ML-r²SCAN+U predicts that the (20-1) surface plane of monoclinic MoFe2P2O10H2 (No. 12) (from the bulk band edges) has an ionization potential (IP) of 6.7 eV.
ML-r²SCAN+rVV10 predicts that the (331) surface of Tl2SiCl6 (Fm-3m) (from the bulk band edges) has an ionization potential (IP) of 7.2 eV.